Surrogate-model predictions for real and hypothetical materials (not first-principles results)

melt-quenched amorphous As20Sb32Se48 by ML-DFT (r2SCAN) (remark: a learned potential made the glass) => dielectric constant κ (static) 23.4
KNaO6SiU(100) in P4_2/m, #84, from the bulk band edges by ML-DFT (r2SCAN) => valence band maximum below the vacuum level 5.62 eV
Ga4SbAsP2 in Pmn21 by ML-r²SCAN+rVV10 => estimated Eg 1.07 eV
Ca4Sn9Te13 in I4/m, #87 by ML-DFT (r2SCAN) => static dielectric constant ε0 140
NaTaO3/Ba0.5Sr0.5TiO3 on NdGaO3(001) by an ML model of a dielectric-dependent hybrid + spin-orbit coupling (remark: this method failed a lab check) => ΔEc (Ba0.5Sr0.5TiO3 relative to NaTaO3) -0.48 eV
LaGa0.75Sc0.25O3/LaGaO3 on LaGaO3(001) by an ML model of a dielectric-dependent hybrid + spin-orbit coupling (remark: this method failed a lab check) => ΔEv (LaGa0.75Sc0.25O3 relative to LaGaO3) 0.03 eV
B2Ba2CaO6 in C2/m, #12, Ge_B center by ML-hybrid DFT (HSE06) (remark: further charges may be stable) => charge-state transition level (0/-) referenced to the VBM 3.20 eV
CaY2HfP4 in P2/m by ML-DFT (r2SCAN) => B0 90 GPa
BaHI3O9 in P63 by ML-r²SCAN+U and HSE06 => ε∞ 3.40
Ti2MoCo in Fm-3m by ML-DFT (r2SCAN) => B0 171 GPa
BaGe7 in Fm-3m, #225 by ML-DFT (r2SCAN) => B0 57 GPa
KLiMnS2 in I-4m2 by ML-DFT (r2SCAN) => CBM effective mass 2.55 m_e
Pm-3m SrMg(100) on I41/amd BaCu2O2(001) by ML-r²SCAN+rVV10 with HSE06 band edges (remark: this method failed a lab check) => electron injection barrier 0.20 eV
In7GaBi8Te8O48 in P1 by ML-DD-r²SCANH with spin-orbit coupling => estimated Eg 3.74 eV
La2AuTe in Cmcm by ML-r²SCAN+rVV10 => shear modulus 23.9 GPa
Pb(001) on a LiAlO2(100) substrate by ML-r²SCAN+rVV10 with HSE06 band edges => electron injection barrier 2.40 eV